Br4I3SeTa3 (space group No. 156) by ML-HSE06 => estimated band gap 1.50 eV
B2HgSe2 (space group No. 164) by ML-r2SCAN+rVV10 => bulk modulus 43.4 GPa
Hf0.74Ti0.17Si0.09O2 glass by ML-r2SCAN (remark: a learned potential made the glass) => static dielectric constant 18.5
Y0.5La0.5ScO3/KTaO3 on a (001) NdScO3 substrate by an ML model of a dielectric-dependent hybrid with spin–orbit coupling (remark: this method failed a lab check) => hole barrier from the first layer into the second -0.03 eV
MgN2Sc (space group No. 194), (10-10) face by ML-BEEF-vdW, on RPBE's structures => adsorption energy of O by BEEF-vdW -0.24 eV
Sb(0001)/C(111) (diamond type) stack by ML-r2SCAN+rVV10 with HSE06 band edges => electron barrier 3.89 eV
Ti2Cu3 on AlGaN2(0001) by ML-r2SCAN => interface energy -0.37 J/m²
Ca0.38Si0.3P0.28Ba0.04O1.72 glass by ML-r2SCAN with HSE06's shift (remark: a learned potential made the glass; this method failed a lab check) => estimated Tauc gap 6.84 eV
lutetium titanate (Lu2Ti2O7) (space group No. 12) by ML-r2SCAN => mean lattice thermal conductivity with one isotope of each element at 300 K by the Boltzmann equation in r2SCAN 5.5 W/(m K)
TiV2Ag3 (space group Cmmm) by ML-r2SCAN => estimated band gap 0.00 eV
Ir53Mn (space group No. 216) by ML-HSE06 => estimated band gap 0.00 eV
Cl6NbRb (space group No. 15) by ML-r2SCAN+rVV10 => hole mass 5.4 m_e
Ge3IrP4 (space group No. 31) by ML-HSE06 => estimated band gap 0.00 eV
Hf7Ni16O46Sn7Zr (space group No. 146) by ML-r2SCAN and HSE06 => static dielectric constant 12.8
film of Ar(100) (Fm-3m) on MgBe2N2(0001) (P-3m1) by ML-r2SCAN+rVV10 (remark: this method failed a lab check) => work of separation 0.12 J/m²
CTeZr3 (space group No. 62), (001) face by ML-PBEsol => surface energy 1.37 J/m2
ScAu contact to AlN(000-1) by ML-r2SCAN with HSE06 band edges (remark: this method failed a lab check) => electron barrier 1.88 eV
Si0.91Al0.05Mg0.04O1.93 glass by ML-r2SCAN (remark: a learned potential made the glass) => static dielectric constant 4.08
hafnium (Hf) (space group No. 194), dilute Au dopant by ML-r2SCAN => heat of solution from its element -0.46 eV
amorphous Ge8Te47Se45 by ML-r2SCAN+rVV10 (remark: a learned potential made the glass) => formation energy 0.04 eV/atom
largely disordered V3Sr on amorphous HfO2 with 7 O/nm² between them by ML-r2SCAN (remark: a learned potential made the glass) => unrelaxed work of separation 2.92 J/m²
InS4ScZn (space group No. 74), (010) face by an ML model of the study of adsorption in HSE06 (starting from r2SCAN's structures) => adsorption energy of O by HSE06 1.84 eV
LaNa3Sb2 (space group No. 10), (310) face by ML-r2SCAN => ionization energy 3.45 eV
LaOsRuSi2 (space group No. 119), (100) face by ML-PBEsol => work function 3.98 eV